Output of a DFT surrogate for possibly hypothetical materials:

| crystal | symmetry | system | theory | remark | formation energy with Fermi level in mid gap [eV] |
|---|---|---|---|---|---|
| MgSnAsP | I212121 | Si on P's site, in the growth that favours it most | ML-r2SCAN+rVV10 with HSE06 band edges | further charges may be stable | 2.2 |